Estimates, from a fitted model

# ML-estimated fundamental band gap [eV]; ML-estimated average atomic volume [Å³ per atom]; ML-estimated bulk modulus [GPa]; ML-estimated high-frequency dielectric constant; ML-estimated melting temperature T_m [kelvin]
Au2Se3, 0.93 23.5 32 13 763
HgCdSeCl, 2.30 26.3 30 5.4 794
SnS0.92Se0.08, 1.09 24.6 35 14 1032
ScAgSe2, 1.35 22.1 61 9 1408
AlHg2NaS4, 2.47 23.8 40 5.3 1049
K3Ga2.85Al0.15Ge7Se20, 2.34 27.2 24 6.0 919
Bi3Ga5Sm6O21, 3.22 13.74 120 4.4 1667
Hg3Te2F2, 2.20 23.3 38 7.5 756
Cs2MgAgC5S5N5 (Pmn21), 3.81 22.6 14 3.2 583
SnHgNa2Te4, 0.91 31.3 21 9 870
NaTb(PS3)2, 2.71 21.8 35 5.4 1088
K3.9Cs0.1CdCl6, 5.58 28.8 18 2.5 848
S5Sb2, 1.91 24.7 18 9 681
GaSb0.87As0.13, 0.64 27.6 59 14 989
PdB2O6, 1.98 11.60 42 4.5 899
AlBaSiN3, 4.27 13.13 140 4.7 2023
GaTl2AlSe4, 1.72 26.3 30 7.7 1112
Sr0.06CaMg1.94N2, 3.23 13.36 100 4.9 1729
Cu2Zn0.87Cd0.13SnS4, 1.49 20.2 70 7.3 1262
Ag3SBr0.69Cl0.31, 1.15 21.7 46 5.8 883
Cu2RbTeSe6, 1.33 26.5 25 9 758
Cd1.935In0.93Ag0.93Hg0.215Se4 (F-43m), 1.08 27.7 47 7.0 1215
GaSb0.58P0.42, 1.25 24.6 73 12 1096
Rb3Sm6SiAg13O19, 2.56 16.25 90 4.6 1331
YbCeO0.3S2.7, 1.53 22.1 80 7.0 1877
CuGa0.4In0.6Te2, 1.12 28.4 46 10 1055
YAgS2, 2.59 22.6 61 6.1 1456
PdK2I6, 1.11 38.0 14 6.3 625
LiNb0.97Ta0.03O3, 3.88 10.59 120 5.0 1503
MnRbNO3, 2.75 15.90 36 2.8 831
CaEr2O4 (Pnma), 5.53 13.69 120 3.8 2393
Ca1.6Y0.4Pb, 0.23 30.9 41 15 1491